Estimates, from a fitted model

For each compound: ML-estimated index of refraction; ML-estimated thermal conductivity [W/(m K)]; ML-estimated band-gap energy [electron-volts]; ML-estimated bulk modulus [gigapascals]
Cl3 H4 N1 Sr1 | 1.66, 1.1, 6.6, 25.0
Ba2 C1 Cl2 O3 | 1.69, 1.7, 5.9, 40.2
H1 Na1 O5 Sr2 Tc1 | 1.98, 1.8, 1.8, 80